Estimates for ideal, clean interfaces

ML-predicted r2SCAN+rVV10 gives zinc selenide (110) on top of copper indium oxide (112̄0) an interface separation energy of 1.02 J m⁻². ML-predicted r2SCAN+rVV10 gives P63/mmc PtSn(10-10) on P6/mmm NdGa2(10-11) an interface separation energy of 1.91 J m⁻². ML-predicted r2SCAN+rVV10 gives silver copper sulfide (010) on top of sodium oxide (110) an interface separation energy of 0.76 J m⁻². ML-predicted r2SCAN+rVV10 predicts that Sr₃Sn₂O₇(100) on top of AlInP₂(001) [zincblende (100)] has an interface separation energy of 1.04 J m⁻². ML-predicted r2SCAN+rVV10 predicts that Cmcm ZrSi(001) on Fm-3m CoSi2(111) has an interface separation energy of 2.85 J m⁻². ML-predicted r2SCAN+rVV10 gives P4/mmm CoPt(100) on Fm-3m LiF(100) (remark: this method failed a lab check: work of separation) an interface separation energy of 0.81 J m⁻². ML-predicted r2SCAN+rVV10 gives palladium diarsenide (111) on top of molybdenum monocarbide (101̄0) an interface separation energy of 2.58 J m⁻². ML-predicted r2SCAN+rVV10 predicts that cubic zinc sulfide (100) on top of barium tungstate (001) has an interface separation energy of 0.79 J m⁻². ML-predicted r2SCAN+rVV10 predicts that TiTc(111) on top of tantalum monoboride (010) has an interface separation energy of 5.72 J m⁻². ML-predicted r2SCAN+rVV10 gives Pm-3m TbHg(110) on Fm-3m Cu(111) an interface separation energy of 2.59 J m⁻². ML-predicted r2SCAN+rVV10 gives trimolybdenum silicide (111) on top of potassium telluride (111) (remark: this method failed a lab check: work of separation) an interface separation energy of 0.81 J m⁻². ML-predicted r2SCAN+rVV10 gives R32 Ni3S2(10-11) on Pm-3m CoAl(111) an interface separation energy of 2.87 J m⁻². ML-predicted r2SCAN+rVV10 predicts that BaMg₂Bi₂(101̄1) on top of strontium nitride bromide (101̄4) has an interface separation energy of 0.63 J m⁻². ML-predicted r2SCAN+rVV10 gives R-3m KPrO2(10-14) on C2/c GdNbO4(010) an interface separation energy of 1.03 J m⁻². ML-predicted r2SCAN+rVV10 gives Pd₇Se₄(110) on top of MgAl₂C₂(101̄1) (remark: this method failed a lab check: work of separation) an interface separation energy of 1.9 J m⁻². ML-predicted r2SCAN+rVV10 predicts that the cubic perovskite-structured SrVO₃(110)–iron(110) interface (remark: this method has passed no lab check, and failed one on pairs that react) has a work of interfacial separation per unit area of 1.81 J m⁻². ML-predicted r2SCAN+rVV10 gives P4/nmm ZrSiS(001) on P63/mmc Cd(0001) an interface separation energy of 0.58 J m⁻². ML-predicted r2SCAN+rVV10 gives P42/mnm MoO2(100) on P63/mmc Ti2AlN(10-10) an interface separation energy of 2.01 J m⁻². ML-predicted r2SCAN+rVV10 gives ruthenium diphosphide (101) on top of Sr₃As₄(110) an interface separation energy of 1.37 J m⁻². ML-predicted r2SCAN+rVV10 predicts that scandium vanadate (100) on top of terbium phosphate (110) has an interface separation energy of 0.98 J m⁻². ML-predicted r2SCAN+rVV10 predicts that I-42d MgSiAs2(101) on Fm-3m Li2S(110) has an interface separation energy of 0.68 J m⁻². ML-predicted r2SCAN+rVV10 predicts that LaPd₃(100) on top of tantalum disulfide (0001) has an interface separation energy of 2.09 J m⁻². ML-predicted r2SCAN+rVV10 gives Pm-3m TmTl(100) on Fd-3m ZnGa2O4(100) (remark: this method failed a lab check: work of separation) an interface separation energy of 4.37 J m⁻². ML-predicted r2SCAN+rVV10 predicts that iron(100) on top of LiTl(110) has an interface separation energy of 2.47 J m⁻².